Estimated by a model fitted to DFT

| crystal | method | remark | work of separation [J m-2] |
|---|---|---|---|
| Ca(001)/C54-structured TiSi2(111) interface | ML-r2SCAN+rVV10 | this method has passed no lab check, and failed one on pairs that react | 2 |
| Ba5Nb4O15(0001) (P-3m1) on a La4Ti3O12(0001) (R-3) substrate | ML-r2SCAN+rVV10 | - | 1.8 |
| Cmcm Sr2Ta2O7(010) on Pnma CaH2(011) | ML-r2SCAN+rVV10 | - | 1 |
| Rb2PtCl6(111) (Fm-3m) on a Nd2O3(0001) (P-3m1) substrate | ML-r2SCAN+rVV10 | - | 0.9 |
| LuRh2(110) (Fd-3m) on a CoSi(110) (P2_13) substrate | ML-r2SCAN+rVV10 | - | 4.1 |
| Co2MnGe(110) (Fm-3m) on a Fe3Si(110) (Fm-3m) substrate | ML-r2SCAN+rVV10 | - | 5 |
| Cu3Ge(100) (Pmmn) on a V2C(010) (Pbcn) substrate | ML-r2SCAN+rVV10 | - | 3.5 |
| Nb3B4(001) (Immm) on an Y2GeO5(20-1) (C2/c) substrate | ML-r2SCAN+rVV10 | this method failed a lab check: work of separation | 2.3 |
| V3Si(100) (Pm-3n) on a KLaTe2(10-14) (R-3m) substrate | ML-r2SCAN+rVV10 | this method failed a lab check: work of separation | 1.6 |
| Ir(001) on Si-ended RuSi(111) (caesium chloride structure) | ML-r2SCAN+rVV10 | this method has passed no lab check, and failed one on pairs that react | 4.9 |
| AgMg(110)/CaF2(110) interface | ML-r2SCAN+rVV10 | this method failed a lab check: a work of adhesion's change between two substrates | 0.6 |
| Im-3m Na(100) on Fm-3m TiN(100) | ML-r2SCAN+rVV10 | - | 0.6 |
| Sb2Se3(100) (Pnma) on a Ga2AsP(001) (P-4m2) [zincblende (100)] substrate | ML-r2SCAN+rVV10 | - | 0.4 |
| Ho(0001) (P6_3/mmc) on a LaZn5(0001) (P6/mmm) substrate | ML-r2SCAN+rVV10 | - | 2.9 |
| Pnma Ni2Si(100) on P-6m2 WN(0001) | ML-r2SCAN+rVV10 | - | 4.9 |
| YbSi2(10-11) (P6/mmm) on an Ir(111) (Fm-3m) substrate | ML-r2SCAN+rVV10 | - | 3.8 |
| Mg(0001) (P6_3/mmc) on a Pt5Se4(001) (P2_1/c) substrate | ML-r2SCAN+rVV10 | - | 1.9 |
| K2S(111) (Fm-3m) on a Na2S(110) (Fm-3m) substrate | ML-r2SCAN+rVV10 | - | 0.4 |
| NiPS3(001) (C2/m) on a La2GeI2(0001) (R-3m) substrate | ML-r2SCAN+rVV10 | - | 0.2 |
| As(0001) (R-3m) on a MoS2(0001) (P6_3/mmc) substrate | ML-r2SCAN+rVV10 | this method failed a lab check: work of separation | 0.3 |
| NbGe2(10-11) (P6_222) on a BiVO4(010) (C2/c) substrate | ML-r2SCAN+rVV10 | this method failed a lab check: work of separation | 1.1 |
| Pt(110) (Fm-3m) on a LaMg(110) (Pm-3m) substrate | ML-r2SCAN+rVV10 | - | 4.8 |
| InGaAs2(100) (P-4m2) [zincblende (110)] on a PtAs2(100) (Pa-3) substrate | ML-r2SCAN+rVV10 | - | 1.3 |
| BaNbO3(100) (Pm-3m) on a NbIr3(100) (Pm-3m) substrate | ML-r2SCAN+rVV10 | - | 4.2 |
| P63mc Ru7B3(11-20) on Fm-3m Ir(110) | ML-r2SCAN+rVV10 | - | 5.5 |
| HoRh(100) (Pm-3m) on a Ta5N6(10-10) (P6_3/mcm) substrate | ML-r2SCAN+rVV10 | - | 4.2 |
| Fm-3m LaMg3(110) on F-43m InP(110) | ML-r2SCAN+rVV10 | this method failed a lab check: work of separation | 1.7 |
| Fm-3m Ni(111) on P63/mmc Ru(10-11) | ML-r2SCAN+rVV10 | - | 5 |
| Pb(111)/CeO2(110) interface | ML-r2SCAN+rVV10 | this method failed a lab check: a work of adhesion's change between two substrates | 0.9 |
| Ir(111) (Fm-3m) on a CaO(100) (Fm-3m) substrate | ML-r2SCAN+rVV10 | this method failed a lab check: work of separation | 1.2 |
| Ti2O3(11-20) (R-3c) on a Sr(10-10) (P6_3/mmc) substrate | ML-r2SCAN+rVV10 | - | 1.4 |
| La(001)/CaZrO3(001) interface | ML-r2SCAN+rVV10 | this method failed a lab check: a work of adhesion's change between two substrates | 1.4 |